Surrogate-model predictions

| Compound | Functional | Remark | Ideal work of separation (W_sep) [J/m^2] |
|---|---|---|---|
| film of VRh3 (100) on ZrMo2 (100) | ML-predicted r2SCAN+rVV10 | - | 5.25 |
| film of bcc tungsten (100) on zirconium silicate (110) | ML-predicted r2SCAN+rVV10 | this method failed a lab check: work of separation | 1.88 |